These calculated values have been blurred a little, so none is exact

Q: What does approximate HSE06 give for the (F_O–Sc_Zr) defect complex in m-zirconium dioxide?
A: The (+1/0) defect level above the top of the valence band is 0.57 eV.

Q: What does approximate HSE06 give for N_C in C (carbon) (Fd-3m, cubic)?
A: The (0/−1) defect level above the top of the valence band is 4.93 eV.

Task: estimate the approximate HSE06 result for the (Se_Si–Sn_Si) defect complex in diamond cubic silicon (Fd-3m, cubic).
Answer: (+2/+1) defect level above the top of the valence band 0.21 eV

Task: estimate the approximate HSE06 result for the (Sn_Hf–Y_Hf) defect complex in monoclinic hafnia (P21/c, monoclinic).
Answer: (−1/−3) defect level above the top of the valence band 4.25 eV